Values estimated by a neural network for possibly hypothetical materials:

Formula, Space group, System, Method, Remark, Result
H3NaO18Sb6Si2, "Cm, monoclinic", "(111) surface plane, from the bulk band edges", ML-r²SCAN, -, IP 6.41 eV
BiBr6RbSr, "P-31c, trigonal", -, ML-r²SCAN and r²SCAN+rVV10, -, ε_∞ 3.17
"SiO2/HfO2 (amorphous, oxide dipole layer with La/Tl = 50/50)", -, -, ML-r²SCAN, a learned potential made the glass; this method failed a lab check; the HfO2 is largely crystalline, ΔVt -0.916 V
AsInSeZn, "R3m, rhombohedral", vacant In site, ML-HSE, further charges may be stable, (+1/0) level relative to the valence band maximum 0.71 eV
monolayer α-In2Se3 (tetrahedral In down) on TaN(100), -, -, ML-r²SCAN+rVV10 with HSE06 band edges, this method failed a lab check, Schottky barrier height for electrons 0.15 eV
BaBi4Ca3Se12, "P4/mmm, tetragonal", -, ML-HSE, -, estimated E_gap 0.00 eV
Cu2O3Sn, "P-1, triclinic", -, ML-r²SCAN, -, estimated E_gap 0.06 eV
Bi2Na3O7V, "Pnma, orthorhombic", -, ML-r²SCAN, -, valence-band hole effective mass 4.0 m0
DyP5, P21/m, -, ML-r²SCAN, -, ε_∞ 11.4
LaPt2Ge2, P4/nmm, "neutral Pt vacancy, Pt-rich", ML-r²SCAN, -, E_f 1.39 eV
WN/Ge(111), -, -, ML-r²SCAN with HSE06 band edges, this method failed a lab check, Schottky barrier height for electrons 0.46 eV
C24H20BCu, "I-42m, tetragonal", -, ML-r²SCAN+rVV10, -, m_e* 3.4 m0
Cr2FeSe9Zn5, "P-1, triclinic", -, ML-HSEsol, -, static ε_r 11.2
amorphous Ge0.6Ti0.4O1.4 on GaN, -, -, ML-r²SCAN with hybrid band edges, a learned potential made the glass; this method failed a lab check, electron tunneling barrier 1.17 eV
Co(SCN)2, P1, at 300 K, ML-r²SCAN, -, lattice thermal conductivity without isotope scattering 2.91 W/m-K
Pd(111) on top of CrB(111), -, -, ML-r²SCAN+rVV10, this method failed a lab check, work of separation per unit area 4.37 J/m^2